Estimates for ideal, clean interfaces

| Compound | Method | Remark | Work of separation [J/m²] |
|---|---|---|---|
| CuPd(110) on top of orthorhombic perovskite-type CaSnO3(001) | surrogate r²SCAN+rVV10 | this method failed a lab check: a work of adhesion's change between two substrates | 1.5 |
| L12 Ni3Si(110)/sillenite-type Bi12GeO20(110) stack | surrogate r²SCAN+rVV10 | this method failed a lab check: work of separation | 1.83 |
| C2/m CuAl(10-1) on Im-3m Ta(110) | surrogate r²SCAN+rVV10 | - | 3.55 |
| Ba(110) on YAlO3(001) (orthorhombic perovskite structure) | surrogate r²SCAN+rVV10 | this method failed a lab check: a work of adhesion's change between two substrates | 0.9 |
| Im-3m Li(110) on Im-3m W(100) | surrogate r²SCAN+rVV10 | - | 2.27 |
| orthorhombic V6Si5(110)/tetragonal CuAl2(110) stack | surrogate r²SCAN+rVV10 | - | 2.86 |
| Zr(0001) on top of FeB-type TiSi(210) | surrogate r²SCAN+rVV10 | this method has passed no lab check, and failed one on pairs that react | 3.42 |
| tetragonal Ca4As2O(001)/trigonal SnSe2(0001) stack | surrogate r²SCAN+rVV10 | - | 0.66 |
| tetragonal WSi2(110)/cubic YIr2(111) stack | surrogate r²SCAN+rVV10 | - | 3.93 |
| TaN(11-20) (P-62m)/rhombohedral LiRhO2(10-14) stack | surrogate r²SCAN+rVV10 | this method failed a lab check: work of separation | 2.33 |
| tetragonal Cu2CdSnS4(001)/rhombohedral MgAl2Se4(0001) stack | surrogate r²SCAN+rVV10 | - | 0.23 |
| K(110) on top of In2O3(110) (bixbyite type) | surrogate r²SCAN+rVV10 | this method failed a lab check: a work of adhesion's change between two substrates | 1.26 |
| Hf(0001) on top of orthorhombic perovskite-type NaTaO3(010) | surrogate r²SCAN+rVV10 | this method failed a lab check: a work of adhesion's change between two substrates | 1.36 |
| R-3 ZnPtF6(01-12) on Ima2 Ca2Ga2O5(010) | surrogate r²SCAN+rVV10 | - | 1.32 |
| monoclinic LaTaO4(100)/ReO3-type ScF3(110) stack | surrogate r²SCAN+rVV10 | - | 1 |
| P42/nmc Nb4O5(100) on Cmc21 ZrGeTe4(010) | surrogate r²SCAN+rVV10 | this method failed a lab check: work of separation | 1.62 |